Estimates from a network trained on simulations for real and hypothetical materials

crystal, symmetry, method, refractive index for 589 nm light polarised normal to the c axis
K2WBr2Cl4, "I4/mmm, tetragonal", ML-r²SCAN+U+rVV10 shifted to the HSE06 gap, 2.00